ZrRhIrZn [F-43m] was studied in ML-r²SCAN, where its phonon-limited resistivity at 300 K equals 10.0 μΩ cm.
Within ML-PBEsol, the (115) surface of Ge2MoW3N8 [Cm] is found to have a work function of 4.74 eV.
Within ML-r2SCAN with hybrid band edges, amorphous Ta₀.₆Al₀.₄O₂.₁/InP (remark: a learned potential made the glass; this method failed a lab check) is found to have an electron barrier of 2.29 eV.
Within ML-r²SCAN, the (010) surface of Mg2HgS3 [Fdd2] is found to have an ionization energy of 6.51 eV.
GeW₂IO₆ [P2₁/m] was studied in ML-r²SCAN (remark: without LO-TO splitting), where its highest zone-center phonon equals 860 cm⁻¹.
Within ML-r2SCAN with HSE06 band edges, substitutional Tb on the Ba site in BaGa(BO₃)F₂ [P6₃/m] (in the growth regime where the defect forms most readily) (remark: further charges may be stable) is found to have a formation energy with Fermi level in mid gap of 1.26 eV.
Within ML-r2SCAN+rVV10 with HSE06 band edges, Pnma ThSe2(001) on P212121 BaSiO3(001), fit 2 is found to have a valence offset (film less substrate) of 3.12 eV.
Within ML-r2SCAN+rVV10 with HSE06 band edges, ML WSSe (S side down) on an Al (110) electrode (remark: this method failed a lab check) is found to have an electron barrier of 0.31 eV.